C1 Sn1 Ta2 (P6_3/mmc, hexagonal), Sn–Ta exchange defect, charge: 0 by ML-DFT (r2SCAN) => E_f (close antisite pair) 4.3 eV
Li2MgZnAs2 (P-4m2), As and Zn on each other's sites, charge: 0 by ML-r2SCAN+rVV10 => E_f (close antisite pair) 3.9 eV
LiZn2GaSe4 (lithium zinc gallium selenide) (I-42m, tetragonal), Li–Zn exchange defect, charge: 0 by ML-DFT (r2SCAN) => E_f (close antisite pair) 0.4 eV
BaLa3GeN2 (Cmcm), Ba and La on each other's sites, charge: 0 by ML-DFT (r2SCAN) => E_f (close antisite pair) 0.5 eV
ordered W0.75Mo0.25 (P4/mmm, tetragonal), Mo–W exchange defect, charge: 0 by ML-DFT (r2SCAN) => E_f (close antisite pair) 0.0 eV
Er5Si4 (erbium silicide) (Pnma, orthorhombic), Er–Si exchange defect, charge: 0 by ML-DFT (r2SCAN) => E_f (close antisite pair) 3.9 eV
Ba2TaN3 (barium tantalum nitride) (C2/c, monoclinic), Ba–Ta exchange defect, charge: 0 by ML-DFT (r2SCAN) => E_f (close antisite pair) 4.5 eV
Sr2Ta5O9 (strontium tantalum oxide) (P4/mmm, tetragonal), Sr–Ta exchange defect, charge: 0 by ML-DFT (r2SCAN) => E_f (close antisite pair) 6.4 eV
Al3 B1 Sb4 (P-43m, cubic), B–Al exchange defect, charge: 0 by ML-r2SCAN+rVV10 => E_f (close antisite pair) 1.2 eV
Ca2Re2O7 (Fd-3m), Ca and Re on each other's sites, charge: 0 by ML-DFT (r2SCAN) => E_f (close antisite pair) 2.8 eV
F11 O1 V4 (P-1, triclinic), F–V exchange defect, charge: 0 by ML-r2SCAN+U => E_f (close antisite pair) 4.9 eV
intermetallic HfNb2 (Fd-3m, cubic), Hf–Nb exchange defect, charge: 0 by ML-DFT (r2SCAN) => E_f (close antisite pair) 0.2 eV
Al1 Hf4 Np4 Se3 Te3 (R-3m, rhombohedral), Al–Te exchange defect, charge: 0 by ML-r2SCAN+rVV10 => E_f (close antisite pair) 1.1 eV
Ra2TiSi2O8 (P4bm), Si and Ti on each other's sites, charge: 0 by ML-DFT (r2SCAN) => E_f (close antisite pair) 2.2 eV
Sn6Ge3Se14 (P3), Ge and Sn on each other's sites, charge: 0 by ML-DFT (r2SCAN) => E_f (close antisite pair) 0.1 eV
intermetallic VCo3 (Pm-3m, cubic), V–Co exchange defect, charge: 0 by ML-DFT (r2SCAN) => E_f (close antisite pair) 0.9 eV
K2BaAg2Au2 (P4/mmm), K and Ba on each other's sites, charge: 0 by ML-DFT (r2SCAN) => E_f (close antisite pair) 0.0 eV
Sn4Al2C5 (tin aluminum carbide) (C2/m, monoclinic), Al–Sn exchange defect, charge: 0 by ML-DFT (r2SCAN) => E_f (close antisite pair) 0.5 eV
Heusler Ni2VAl, Al–V exchange defect, charge: 0 by ML-DFT (r2SCAN) => E_f (close antisite pair) 0.5 eV
MgGe3 (magnesium germanide) (Pm-3m, cubic), Ge–Mg exchange defect, charge: 0 by ML-DFT (r2SCAN) => E_f (close antisite pair) 0.5 eV
Ag3MnSe4 (I-42m), Ag and Se on each other's sites, charge: 0 by ML-DFT (r2SCAN) => E_f (close antisite pair) 1.3 eV
ScAl2Ge2 (scandium aluminum germanide) (P-3m1, trigonal), Al–Ge exchange defect, charge: 0 by ML-DFT (r2SCAN) => E_f (close antisite pair) 1.4 eV
Ca2Rh5H4 (Fmmm), H and Rh on each other's sites, charge: 0 by ML-DFT (r2SCAN) => E_f (close antisite pair) 1.3 eV
Os1 S1 Sb1 (P2_1/c, monoclinic), Os–Sb exchange defect, charge: 0 by ML-DFT (r2SCAN) => E_f (close antisite pair) 5.6 eV